1. BaTm₂O₄ (Cmcm), Zr incorporated on the Tm sublattice: an ML model of the study of a defect (r²SCAN, against HSE06's band edges) (remark: further charges may be stable) ΔE_f of the defect at midgap under optimal growth conditions for its formation -1.5 eV
2. NaBaTl₂(CO₃)₄F (P6₃/mmc): ML-r²SCAN+U and HSE06 optical dielectric constant 2.9
3. Y₆Al₇Co₅ (Immm): ML-r2SCAN bulk modulus B 85 GPa
4. amorphous Sb39Ge20Se41: ML-r²SCAN with HSE06's shift (remark: a learned potential made the glass; this method failed a lab check) estimated optical band gap (Tauc) 0.6 eV
5. Ag4HgGe2S7 (Cc): ML-r2SCAN r2SCAN electronic dielectric constant 7.2
6. CaSb2O4 (P21/m): ML-r2SCAN static dielectric constant κ 12
7. ScAg on AlP(001): ML-r2SCAN areal energy density of the interface -0.4 J m⁻²
8. Ag2HgGeS4 (I-42m): ML-r2SCAN optical dielectric constant 7.8
9. Ba₂CaB₆O₁₂ (R3̄c): ML-r²SCANh static dielectric constant κ 7
10. Cu(111) on MoSi2(101) (molybdenum disilicide structure): ML-r²SCAN+rVV10 (remark: this method failed a lab check) work of separation 3.4 J m⁻²
11. Cs4KRb4Sb2P15 (P-6m2): ML-r²SCAN+rVV10 (remark: without LO-TO splitting) maximum zone-center phonon frequency (no LO-TO splitting) 496 1/cm
12. CaAu₃Ga₃ (P2₁/m): ML-r2SCAN estimated energy band gap 0.0 eV